Estimated by a model fitted to DFT

Crystal, Symmetry, Case, Method, Remark, Result
alpha-quartz SiO2, P3221, nearest-neighbor pair of a phosphorus atom occupying a silicon site and a Cu_Si substitution, surrogate HSE06, shallow levels aren't counted, distance of the +1/0 level below the conduction band 6.96 eV
baddeleyite-type hafnium(IV) oxide, -, C substituting for Hf adjacent to a vanadium interstitial defect, ML-HSE06 hybrid DFT, -, "association energy ((C_Hf-vanadium_i)^- from C_Hf^- + vanadium_i^0, energy cost of separating the pair) 3.15 eV"